Surrogate-model predictions for materials that may not exist (not calculations).

We ran ML-r²SCAN on a (310)-oriented cubic Sr₃Ta₄O₁₂ surface (Im-3m, No. 229) and found that its E_surf is 1.36 J/m2.